Rough figures, taken from calculations and perturbed at random

3C-silicon carbide (F-43m), vacancy-assisted diffusion of substitutional sulfur on silicon sites, neutral charge state, unpaired electrons: 2
functional: approximate r²SCAN
Em (3D): 4.52 eV

monoclinic hafnium oxide (P21/c), Sr_Hf-W_Hf pair
functional: approximate HSE06
remark: the host may rearrange around Sr_Hf–W_Hf(+2); the host may rearrange around Sr_Hf(0)
pair binding energy (positive = bound) for Sr_Hf^{×} + W_Hf^{••} -> (Sr_Hf–W_Hf)^{••}: 0.19 eV

wurtzite GaN (P63mc), Mg on Ga's site next to Zn on Ga's site
functional: approximate HSE06
(−/2−) thermodynamic transition level below the conduction band edge: 1.99 eV

β-Ga2O3 (C2/m), N on O's site next to interstitial Ga
functional: approximate HSE06
remark: N_O–Ga_i(+4) may not be converged
pair binding energy (positive = bound) for N_O^{•} + Ga_i^{•••} -> (N_O–Ga_i)^{••••}: -0.68 eV

monoclinic zirconia (P21/c), Si_Zr
functional: approximate HSE06
remark: some electrons of Si_Zr(-2) may be the host's own
(−/2−) thermodynamic transition level above the valence band edge: 4.2 eV

sapphire (alumina), Ge_Al-Zr_Al pair
functional: approximate HSE06
pair binding energy (positive = bound) for Ge_Al′ + Zr_Al′ -> (Ge_Al–Zr_Al)′′: 1.35 eV

alpha-quartz silica (P3221), Mg_Si-Cu_i pair
functional: approximate HSE06
remark: Mg_Si–Cu_i(+1) can rearrange into a lower defect; Mg_Si–Cu_i can rearrange into a lower defect; the host may rearrange around Mg_Si(0)
pair binding energy (positive = bound) for Mg_Si^{×} + Cu_i^{•} -> (Mg_Si–Cu_i)^{•}: 2.88 eV